Task: estimate the ML-r2SCAN with hybrid band edges result for a film of amorphous Hf0.8Ti0.2O1.45N0.36 on monolayer WSe2 (remark: a learned potential made the glass; this method failed a lab check).
Answer: conduction-band offset ΔEc (barrier for electrons) 0.81 eV

Task: estimate the ML-r2SCAN with hybrid band edges result for a film of amorphous Ba0.7Tm0.3O2 on GaP (remark: a learned potential made the glass; this method failed a lab check; 4f levels left out).
Answer: conduction-band offset ΔEc (barrier for electrons) 1.10 eV

Task: estimate the ML-r2SCAN with hybrid band edges result for a film of amorphous ZrYO3 on Si (remark: a learned potential made the glass; this method failed a lab check).
Answer: conduction-band offset ΔEc (barrier for electrons) 1.51 eV

Task: estimate the ML-r2SCAN with hybrid band edges result for amorphous Zr0.9Sr0.1O1.9 on GaN (remark: a learned potential made the glass; this method failed a lab check).
Answer: conduction-band offset ΔEc (barrier for electrons) 1.50 eV

Task: estimate the ML-r2SCAN with hybrid band edges result for a film of amorphous Ta0.8Mg0.2O2.2 on Si3Ge (remark: a learned potential made the glass; this method failed a lab check).
Answer: conduction-band offset ΔEc (barrier for electrons) 1.01 eV

Q: What does ML-r2SCAN with hybrid band edges give for a film of amorphous Er0.6In0.4O1.5 on monolayer WS2 (remark: a learned potential made the glass; this method failed a lab check; 4f levels left out)?
A: The conduction-band offset ΔEc (barrier for electrons) is 1.17 eV.

Task: estimate the ML-r2SCAN with hybrid band edges result for a film of amorphous Ti0.7Tb0.3O1.85 on monolayer MoS2 (remark: a learned potential made the glass; this method failed a lab check; 4f levels left out).
Answer: conduction-band offset ΔEc (barrier for electrons) 1.29 eV

Task: estimate the ML-r2SCAN with hybrid band edges result for amorphous As0.7Pr0.3O2.2 on 4H-SiC (remark: a learned potential made the glass; this method failed a lab check; 4f levels left out).
Answer: conduction-band offset ΔEc (barrier for electrons) 0.81 eV

Q: What does ML-r2SCAN with hybrid band edges give for a film of amorphous ZnO on SiGe3 (remark: a learned potential made the glass; this method failed a lab check)?
A: The conduction-band offset ΔEc (barrier for electrons) is -0.31 eV.

Task: estimate the ML-r2SCAN with hybrid band edges result for a film of amorphous Si0.9Sr0.1O1.9 on 4H-SiC (remark: a learned potential made the glass; this method failed a lab check).
Answer: conduction-band offset ΔEc (barrier for electrons) 2.74 eV

Q: What does ML-r2SCAN with hybrid band edges give for a film of amorphous Ta0.9Sc0.1O2.4 on monolayer MoS2 (remark: a learned potential made the glass; this method failed a lab check)?
A: The conduction-band offset ΔEc (barrier for electrons) is 1.22 eV.

Q: What does ML-r2SCAN with hybrid band edges give for a film of amorphous Si0.9Ga0.1O1.95 on InAs (remark: a learned potential made the glass; this method failed a lab check)?
A: The conduction-band offset ΔEc (barrier for electrons) is 4.68 eV.

Task: estimate the ML-r2SCAN with hybrid band edges result for a film of amorphous Sb0.9Nb0.1O2.5 on GaN (remark: a learned potential made the glass; this method failed a lab check).
Answer: conduction-band offset ΔEc (barrier for electrons) -0.28 eV

Task: estimate the ML-r2SCAN with hybrid band edges result for amorphous Al0.8Mg0.2O1.4 on 4H-SiC (remark: a learned potential made the glass; this method failed a lab check).
Answer: conduction-band offset ΔEc (barrier for electrons) 0.84 eV

Task: estimate the ML-r2SCAN with hybrid band edges result for a film of amorphous Zn0.8B0.2O1.1 on Si (remark: a learned potential made the glass; this method failed a lab check).
Answer: conduction-band offset ΔEc (barrier for electrons) -0.33 eV

Q: What does ML-r2SCAN with hybrid band edges give for amorphous B2Ba2O5 on AlGaAs2 (remark: a learned potential made the glass; this method failed a lab check)?
A: The conduction-band offset ΔEc (barrier for electrons) is 1.32 eV.

Task: estimate the ML-r2SCAN with hybrid band edges result for amorphous Nb0.8Sc0.2O2.3 on GaSb (remark: a learned potential made the glass; this method failed a lab check).
Answer: conduction-band offset ΔEc (barrier for electrons) 0.91 eV

Task: estimate the ML-r2SCAN with hybrid band edges result for a film of amorphous Sc0.8B0.2S1.5 on InGaAs2 (remark: a learned potential made the glass; this method failed a lab check).
Answer: conduction-band offset ΔEc (barrier for electrons) 1.91 eV

Task: estimate the ML-r2SCAN with hybrid band edges result for a film of amorphous Si0.7In0.3O1.13N0.48 on GaN (remark: a learned potential made the glass; this method failed a lab check).
Answer: conduction-band offset ΔEc (barrier for electrons) 0.92 eV

Q: What does ML-r2SCAN with hybrid band edges give for a film of amorphous GaBO3 on monolayer MoTe2 (remark: a learned potential made the glass; this method failed a lab check)?
A: The conduction-band offset ΔEc (barrier for electrons) is 0.69 eV.

Task: estimate the ML-r2SCAN with hybrid band edges result for a film of amorphous Sn0.8Sr0.2O1.54N0.17 on GaN (remark: a learned potential made the glass; this method failed a lab check).
Answer: conduction-band offset ΔEc (barrier for electrons) -0.66 eV

Task: estimate the ML-r2SCAN with hybrid band edges result for a film of amorphous Al0.9Er0.1O1.5 on monolayer MoSe2 (remark: a learned potential made the glass; this method failed a lab check; 4f levels left out).
Answer: conduction-band offset ΔEc (barrier for electrons) 1.87 eV

Q: What does ML-r2SCAN with hybrid band edges give for a film of amorphous Tm0.9Zn0.1O1.45 on monolayer MoS2 (remark: a learned potential made the glass; this method failed a lab check; 4f levels left out)?
A: The conduction-band offset ΔEc (barrier for electrons) is 3.09 eV.

Task: estimate the ML-r2SCAN with hybrid band edges result for amorphous Be0.8Hf0.2O1.2 on 4H-SiC (remark: a learned potential made the glass; this method failed a lab check).
Answer: conduction-band offset ΔEc (barrier for electrons) 1.60 eV